ML estimates for materials that may not exist

Calculations on monoclinic Ce<sub>2</sub>Zn<sub>2</sub>Ga<sub>4</sub>Fe<sub>3</sub>W<sub>2</sub> [P2<sub>1</sub>/c] with ML-hybrid DFT (HSE06) yield a predicted band gap of 0.00 eV.
Calculations on hexagonal SrCu<sub>3</sub>O(PO<sub>4</sub>)<sub>3</sub> [P6<sub>3</sub>/mmc] with ML-hybrid DFT (HSE06) yield a predicted band gap of 1.21 eV.
With ML-DD-r2SCANH with spin-orbit coupling, we obtain for Ba2CaF6 [Immm] a predicted band gap of 11.25 eV.
With ML-hybrid DFT (HSE06), we obtain for triclinic CaIr<sub>3</sub>Se<sub>8</sub> [P-1] a predicted band gap of 0.00 eV.
With ML-DD-r2SCANH with spin-orbit coupling, we obtain for rhombohedral InLiCl<sub>3</sub> [R-3] a predicted band gap of 4.73 eV.
With ML-hybrid DFT (HSE06), we obtain for Be16GeO17 [P-1] a predicted band gap of 4.34 eV.
Calculations on Zr2Sc2GeB2MoO15 [C2] with ML-GW (G₀W₀@r2SCAN) yield a predicted band gap of 4.53 eV.
With ML-HSE06+D3, we obtain for tetragonal Ga<sub>4</sub>SnSb<sub>2</sub>Te [I-42m] a predicted band gap of 0.78 eV.
Calculations on monoclinic BaPTe<sub>3</sub> [P2<sub>1</sub>/c] with ML-hybrid DFT (HSE06) yield a predicted band gap of 1.87 eV.
Calculations on cubic Ag<sub>2</sub>ZnBr<sub>4</sub> [Fd-3m] with ML-hybrid DFT (HSE06) yield a predicted band gap of 2.69 eV.
Calculations on Sr2Hf7Os9C7O26 [P2/m] with ML-hybrid DFT (HSE06) yield a predicted band gap of 1.34 eV.
Calculations on orthorhombic PbMg<sub>2</sub>VF<sub>8</sub> [Cmmm] with ML-hybrid DFT (HSE06) yield a predicted band gap of 3.22 eV.
With an ML model of an optimally tuned hybrid with spin-orbit coupling, we obtain for orthorhombic CaZnS<sub>2</sub> [Pna2<sub>1</sub>] a predicted band gap of 4.63 eV.
Calculations on RbLi6ZnAgS5 [P1] with ML-hybrid DFT (HSE06) yield a predicted band gap of 3.57 eV.
With ML-hybrid DFT (HSE06), we obtain for monoclinic Zn<sub>4</sub>PoSe<sub>3</sub> [P2<sub>1</sub>] a predicted band gap of 1.71 eV.
With ML-G0W0 with spin-orbit coupling, we obtain for triclinic Al<sub>5</sub>O<sub>6</sub>(NO<sub>4</sub>) [P-1] a predicted band gap of 6.72 eV.
With ML-hybrid DFT (HSE06), we obtain for tetragonal ordered BeTe<sub>0.5</sub>S<sub>0.5</sub> [I-42d] a predicted band gap of 3.03 eV.
With ML-hybrid DFT (HSE06), we obtain for Mg3Ga2Ag2B4O13 [R3m] a predicted band gap of 3.53 eV.
With ML-hybrid DFT (HSE06), we obtain for Y2Fe9Co12Pt3 [P4/mnc] a predicted band gap of 0.00 eV.
Calculations on AlGe2AsSe2 [P3m1] with ML-hybrid DFT (HSE06) yield a predicted band gap of 1.04 eV.
With ML-hybrid DFT (HSE06), we obtain for AgCuZnO4 [C2/m] a predicted band gap of 0.72 eV.
Calculations on tetragonal SrCaEuGa<sub>2</sub>O<sub>6</sub> [P4/n] with ML-hybrid DFT (HSE06) yield a predicted band gap of 1.29 eV.
Calculations on orthorhombic FrNaHgSe<sub>2</sub> [Cmme] with ML-hybrid DFT (HSE06) yield a predicted band gap of 2.81 eV.
With ML-HSEsol, we obtain for Te2NiO6 [P42/mnm] a predicted band gap of 0.53 eV.
Calculations on rhombohedral CeGaSe<sub>3</sub> [R3m] with ML-hybrid DFT (HSE06) yield a predicted band gap of 1.06 eV.
Calculations on monoclinic YScMn<sub>2</sub>Si<sub>2</sub>C [Cm] with ML-hybrid DFT (HSE06) yield a predicted band gap of 0.00 eV.
With ML-hybrid DFT (HSE06), we obtain for Cd5OS4 [C2] a predicted band gap of 1.70 eV.
Calculations on orthorhombic K<sub>2</sub>CdSiSe<sub>4</sub> [Pca2<sub>1</sub>] with ML-hybrid DFT (HSE06) yield a predicted band gap of 3.06 eV.
Calculations on triclinic SnH<sub>8</sub>C<sub>2</sub>S<sub>2</sub>N<sub>14</sub> [P-1] with ML-hybrid DFT (HSE06) yield a predicted band gap of 4.00 eV.
Calculations on La6P2OS3 [C2/m] with ML-hybrid DFT (HSE06) yield a predicted band gap of 0.00 eV.
Calculations on BaSb4O8 [P-1] with ML-DD-r2SCANH with spin-orbit coupling yield a predicted band gap of 4.22 eV.
Calculations on Hf2ZrSc2AlNi4 [P4/m] with ML-hybrid DFT (HSE06) yield a predicted band gap of 0.00 eV.